## bismuth(0001)/ruthenium diboride (210) interface
ML-r2SCAN+rVV10 results
remark: this method failed a lab check
effective work of adhesion min(W_sep, 2γ_metal): 0.62 J/m²

## chromium(110)/lithium tantalate (11−20) interface
ML-r2SCAN+rVV10 results
remark: this method failed a lab check
effective work of adhesion min(W_sep, 2γ_metal): 2.13 J/m²

## antimony(0001)/ceria(111) interface
ML-r2SCAN+rVV10 results
remark: this method failed a lab check
effective work of adhesion min(W_sep, 2γ_metal): 0.360 J/m²

## lead(001)/lanthanum aluminate (11−20) interface
ML-r2SCAN+rVV10 results
remark: this method failed a lab check
effective work of adhesion min(W_sep, 2γ_metal): 0.50 J/m²

## cadmium(0001)/lanthanum gallate (010) interface
ML-r2SCAN+rVV10 results
remark: this method failed a lab check
effective work of adhesion min(W_sep, 2γ_metal): 0.95 J/m²

## palladium(001)/scandium phosphate (100) interface
ML-r2SCAN+rVV10 results
remark: this method failed a lab check
effective work of adhesion min(W_sep, 2γ_metal): 0.83 J/m²

## CuZn(110) on SrO-ended SrTiO3(001) (cubic perovskite structure)
ML-r2SCAN+rVV10 results
remark: this method failed a lab check
effective work of adhesion min(W_sep, 2γ_metal): 0.81 J/m²

## lead(001)/Sr-terminated strontium hafnate (010) interface
ML-r2SCAN+rVV10 results
remark: this method failed a lab check
effective work of adhesion min(W_sep, 2γ_metal): 0.51 J/m²

## cobalt aluminide (110)/β-silicon nitride-structured silicon nitride (0001) interface
ML-r2SCAN+rVV10 results
remark: this method failed a lab check
effective work of adhesion min(W_sep, 2γ_metal): 2.18 J/m²

## K(110) on SrF2(111) (fluorite structure)
ML-r2SCAN+rVV10 results
remark: this method failed a lab check
effective work of adhesion min(W_sep, 2γ_metal): 0.191 J/m²

## gold(001)/Zr-terminated calcium zirconate (010) interface
ML-r2SCAN+rVV10 results
remark: this method failed a lab check
effective work of adhesion min(W_sep, 2γ_metal): 1.06 J/m²

## aluminum(001)/potassium bromide (110) interface
ML-r2SCAN+rVV10 results
remark: this method failed a lab check
effective work of adhesion min(W_sep, 2γ_metal): 0.295 J/m²

## NiAl(110) on SnO2(110) (rutile structure)
ML-r2SCAN+rVV10 results
remark: this method failed a lab check
effective work of adhesion min(W_sep, 2γ_metal): 1.78 J/m²

## copper(001)/lanthanum oxychloride (001) interface
ML-r2SCAN+rVV10 results
remark: this method failed a lab check
effective work of adhesion min(W_sep, 2γ_metal): 0.490 J/m²

## cobalt aluminide (110)/osmium diboride (210) interface
ML-r2SCAN+rVV10 results
remark: this method failed a lab check
effective work of adhesion min(W_sep, 2γ_metal): 3.62 J/m²

## copper(001)/zinc metatitanate (0001) interface
ML-r2SCAN+rVV10 results
remark: this method failed a lab check
effective work of adhesion min(W_sep, 2γ_metal): 1.17 J/m²

## CuZn(110)/nickel germanide (111) interface
ML-r2SCAN+rVV10 results
remark: this method failed a lab check
effective work of adhesion min(W_sep, 2γ_metal): 2.47 J/m²

## Pd(001) on HfO2(110) (polar orthorhombic hafnia structure)
ML-r2SCAN+rVV10 results
remark: this method failed a lab check
effective work of adhesion min(W_sep, 2γ_metal): 1.70 J/m²

## Bi(0001) on V-ended VB2(0001) (aluminium diboride structure)
ML-r2SCAN+rVV10 results
remark: this method failed a lab check
effective work of adhesion min(W_sep, 2γ_metal): 0.61 J/m²

## tin(100)/dinickel silicide (100) interface
ML-r2SCAN+rVV10 results
remark: this method failed a lab check
effective work of adhesion min(W_sep, 2γ_metal): 1.17 J/m²

## niobium(110)/yttrium orthoaluminate (100) interface
ML-r2SCAN+rVV10 results
remark: this method failed a lab check
effective work of adhesion min(W_sep, 2γ_metal): 1.93 J/m²

## palladium(001)/Ta-terminated ε-TaN-structured tantalum nitride (0001) interface
ML-r2SCAN+rVV10 results
remark: this method failed a lab check
effective work of adhesion min(W_sep, 2γ_metal): 4.07 J/m²

## Pt(001) on Al-ended V2AlC(0001) (211 MAX structure)
ML-r2SCAN+rVV10 results
remark: this method failed a lab check
effective work of adhesion min(W_sep, 2γ_metal): 5.0 J/m²

## lead(001)/lanthanum hexaboride (111) interface
ML-r2SCAN+rVV10 results
remark: this method failed a lab check
effective work of adhesion min(W_sep, 2γ_metal): 0.73 J/m²

## thallium(0001)/C-terminated tungsten carbide (0001) interface
ML-r2SCAN+rVV10 results
remark: this method failed a lab check
effective work of adhesion min(W_sep, 2γ_metal): 0.93 J/m²

## Pt(001) on Ta-ended Ta2AlC(0001) (211 MAX structure)
ML-r2SCAN+rVV10 results
remark: this method failed a lab check
effective work of adhesion min(W_sep, 2γ_metal): 4.93 J/m²

## tantalum(110)/lithium chloride (110) interface
ML-r2SCAN+rVV10 results
remark: this method failed a lab check
effective work of adhesion min(W_sep, 2γ_metal): 0.70 J/m²

## Fe(110) on Sr-ended SrSnO3(010) (orthorhombic perovskite structure)
ML-r2SCAN+rVV10 results
remark: this method failed a lab check
effective work of adhesion min(W_sep, 2γ_metal): 1.17 J/m²

## antimony(0001)/barium tungstate (001) interface
ML-r2SCAN+rVV10 results
remark: this method failed a lab check
effective work of adhesion min(W_sep, 2γ_metal): 0.269 J/m²

## iridium(001)/dimolybdenum nitride (100) interface
ML-r2SCAN+rVV10 results
remark: this method failed a lab check
effective work of adhesion min(W_sep, 2γ_metal): 4.86 J/m²

## ruthenium aluminide (110)/boron oxide (01−11) interface
ML-r2SCAN+rVV10 results
remark: this method failed a lab check
effective work of adhesion min(W_sep, 2γ_metal): 0.484 J/m²

## Pd(111) on Al-ended Ta2AlC(0001) (211 MAX structure)
ML-r2SCAN+rVV10 results
remark: this method failed a lab check
effective work of adhesion min(W_sep, 2γ_metal): 3.77 J/m²